Rough figures, taken from calculations and perturbed at random.

For an O_i-Hf_La pair in hexagonal La2O3 (remark: the host may rearrange around Hf_La–O_i(-3)), the E_bind for Hf_La^-1 + O_i^-2 -> (Hf_La-O_i)^-3 (positive means attraction) at the approximate HSE06 level of theory is about 0.63 eV.
For a system consisting of interstitial Co (Co_i) diffusion in Al2O3 (R-3c, No. 167, corundum, charge state +3) (remark: At the highest saddle the closed shell isn't the lowest electronic state; If the spin changes on the way, to 4 unpaired electrons, the barrier in r2SCAN in the smaller cell could be as low as 4.15 eV; If the spin changes on the way, to 2 unpaired electrons, the barrier in r2SCAN could be as low as 3.87 eV; If the spin changes on the way, to 2 unpaired electrons, the barrier in HSE06 could be as low as 3.60 eV), the approximate HSE06 [0 0 1] migration barrier is about 4.27 eV.
We consider the Si0.75Ge0.25/Si(001) heterojunction with As on an interfacial Ge or Si site (sheet concentration of 1.69×10¹⁴ atoms/cm²) (remark: the alloy is an ordered stand-in), for which the approximate r²SCAN relative energy E_rel on a lattice site in the 1st atomic plane of Si (main interface site taken as zero) is about 0.07 eV.
The approximate HSE06 data give the trap level Et − Ev (+1/0) for an O_i-H_i pair in alpha-quartz SiO2 (P3221, No. 154) as about 2.13 eV.
The approximate LDA (VASP, on a learned potential's structure, mesh ang: 32) value of the segregation energy normalised per defect for a (10-11) grain boundary in Ru with S in hole 2 is about -1.5 eV.
Approximate r²SCAN | a v_O-Li_Be pair in bromellite (BeO) | metastable trap level Et − Ev (−1/−2) | 8.01 eV
Method: approximate HSE06; property: ΔE (main interface site → interfacial interstitial site); structure: interstitial Cl at the Al0.25Ga0.75As/GaAs(001) interface (sheet concentration of 1.56×10¹⁴ atoms/cm²); value: about 0.00 eV.
Next is Pmc21 AlInN2(010) [wurtzite (10-10)] on Cmcm MgTi2O5(110), where approximate r²SCAN+rVV10 with HSE06 band edges puts the band offset CBM(film) − CBM(substrate) at about -0.6 eV.
Here the band offset CBM(top layer) − CBM(bottom layer) for a Sb2Te3/SnS2 heterobilayer (remark: unreliable, as it has next to no gap) is given by approximate r²SCAN+rVV10 with HSE06 band edges as 0.3 eV.
With approximate HSE06, the Em (3D) for Ru migration by the interstitial mechanism in Y2O3 (Ia-3, bixbyite, charge +2) (remark: At the highest saddle the closed shell isn't the lowest electronic state; If the spin changes on the way, to 2 unpaired electrons, the barrier in r2SCAN could be as low as 3.00 eV; If the spin changes on the way, to 2 unpaired electrons, the barrier in HSE06 could be as low as 3.08 eV; If the spin changes on the way, to 4 unpaired electrons, the barrier in r2SCAN in the smaller cell could be as low as 3.35 eV) is about 4.21 eV.
